crystal & functional & remark & ΔE$_{v}$ (film relative to the substrate) [eV] \\
\hline
rock-salt CdO (100)/antifluorite K$_{2}$Te (110) stack & ML-r²SCAN+rVV10 with HSE06 band edges & - & -0.53 \\
trigonal La$_{2}$O$_{3}$ (01$\bar{1}$1)/antifluorite Li$_{2}$O (111) stack, fit 2 & ML-r²SCAN+rVV10 with HSE06 band edges & - & -0.44 \\
cubic LiCl (100)/wurtzite-derived Mg$_{2}$PN$_{3}$ (100) stack & ML-r²SCAN+rVV10 with HSE06 band edges & - & -2.70 \\
cubic PbS (100)/rhombohedral Bi$_{2}$Te$_{2}$S (0001) stack & ML-r²SCAN+rVV10 with HSE06 band edges & - & 0.86 \\
cubic TiPtGe (100)/anti-Ruddlesden-Popper Ca$_{4}$P$_{2}$O (001) stack, fit 2 & ML-r²SCAN+rVV10 with HSE06 band edges & - & 1.14 \\
P-6m2 InSe(0001) on P21/m ZrSe3(001) & ML-r²SCAN+rVV10 with HSE06 band edges & - & 0.16 \\
chalcopyrite-type CuPN$_{2}$ (101)/tetragonal ZrO$_{2}$ (001) stack & ML-r²SCAN+rVV10 with HSE06 band edges & - & 2.44 \\
P63/mmc LiO(10-10) on P63/mmc MoSe2(0001) & ML-r²SCAN+rVV10 with HSE06 band edges & - & 0.08 \\
P4/nmm BiOF(001) on Fd-3m C(111) & ML-r²SCAN+rVV10 with HSE06 band edges & - & -1.07 \\
P42/mnm Bi2MgO6(101) on P63/mmc MoS2(0001) & ML-r²SCAN+rVV10 with HSE06 band edges & - & -1.33 \\
cubic RbMnF$_{3}$ (110)/rhombohedral RbNdS$_{2}$ (10$\bar{1}$4) stack & ML-r²SCAN+rVV10 with HSE06 band edges & 4f levels left out & -1.67 \\
orthorhombic CsS (011)/cubic GeTe (100) stack & ML-r²SCAN+rVV10 with HSE06 band edges & - & -0.19 \\